Estimated by a model fitted to DFT

Compound; Method; Remark; Work of separation W_sep [J m-2]
Fm-3m Cs2PtCl6(111) with a Fm-3m Tl2PtCl6(111) overlayer; ML-predicted r²SCAN+rVV10; -; 0.3
Fm-3m ZrC(100) on P42/mnm MoO2(100); ML-predicted r²SCAN+rVV10; -; 1.2
I4/mcm Ba3SiO5(001) with a Fd-3m YNi2(100) overlayer; ML-predicted r²SCAN+rVV10; this method failed a lab check: work of separation; 2
R-3c Al2O3(01-12) with an I4/mcm Mo5Si3(100) overlayer; ML-predicted r²SCAN+rVV10; this method failed a lab check: work of separation; 1.9
P4_2/mnm TaO2(101) with a P6_3/mmc Hf(0001) overlayer; ML-predicted r²SCAN+rVV10; -; 3.5
P2_1/c SrNb2O6(010) with a Fm-3m LiBr(110) overlayer; ML-predicted r²SCAN+rVV10; -; 0.8
Pm-3n Nb3Sn(111) with a C2/m TaTe2(20-1) overlayer; ML-predicted r²SCAN+rVV10; -; 2.1
Fm-3m K2O(110) with an I-42d ZnGeAs2(110) overlayer; ML-predicted r²SCAN+rVV10; -; 1.3